{"formula": "Ir3GeCu2", "sg": "Pnma, orthorhombic", "case": "(140) surface plane", "xc": "ML-r2SCAN", "specific surface energy [J m⁻²]": 1.8}
{"formula": "Zn7SrO8", "sg": "P3m1, trigonal", "xc": "ML-r2SCAN", "remark": "without LO-TO splitting", "highest Γ-point phonon frequency [cm-1]": 575}